In0.0625Al0.75Ga0.1875As0.75P0.25/In0.5625Al0.375Ga0.0625As0.625P0.375 on GaAs(001) by ML-HSE06 + spin-orbit coupling (remark: this method failed a lab check) → CBM of In₀.₅₆₂₅Al₀.₃₇₅Ga₀.₀₆₂₅As₀.₆₂₅P₀.₃₇₅ relative to In₀.₀₆₂₅Al₀.₇₅Ga₀.₁₈₇₅As₀.₇₅P₀.₂₅ -0.1 eV
B₀.₆Si₀.₄O₁.₇–Si interface by ML-r²SCAN with hybrid band edges (remark: a learned potential made the glass; this method failed a lab check) → ΔE_c (B₀.₆Si₀.₄O₁.₇ relative to Si) 3.6 eV
CaSiAs₂S₆ (C2/m, No. 12) by ML-G0W0 with spin-orbit coupling → predicted band-gap energy 3.0 eV
WMoN4 (F-43m) by ML-r2SCAN meta-GGA → ε(0) 15
Ba₀.₅Pb₀.₅HfO₃/Ba₀.₅Sr₀.₅HfO₃ heterojunction, coherently strained to (001)-oriented BaSnO₃ by an ML model of a dielectric-dependent hybrid + spin-orbit coupling (remark: this method failed a lab check) → VBM of Ba₀.₅Pb₀.₅HfO₃ relative to Ba₀.₅Sr₀.₅HfO₃ 0.8 eV
amorphous Ta64Ge18Ba18 oxide by ML-r²SCAN+rVV10 (remark: a learned potential made the glass) → ρ 6.7 g/cm3
MgAuCr₂ (Cmcm, No. 63), (112) surface by ML-r2SCAN meta-GGA → work function 4.1 eV
bilayer Nb3GeBr7 by ML-r²SCAN+rVV10 (remark: this method failed a lab check) → work of adhesion 0.24 J m-2
Rb2SnF6 (P-31m) by ML-r²SCAN+D4 → enthalpy of formation -3.0 eV per atom
Bi₆As₂C₃N₈O₁₂ (C2/m, No. 12), (010) surface, from the bulk band edges by ML-r2SCAN meta-GGA → IP 6.1 eV
KNbO₃/BaHf₀.₇₅Sn₀.₂₅O₃ heterojunction, coherently strained to (001)-oriented K₀.₅Na₀.₅NbO₃ by an ML model of a dielectric-dependent hybrid + spin-orbit coupling (remark: this method failed a lab check) → CBM of BaHf₀.₇₅Sn₀.₂₅O₃ relative to KNbO₃ 3.1 eV
Fe₂ZrIr (Pmma, No. 51) by ML-r2SCAN meta-GGA → plasma frequency 3.5 eV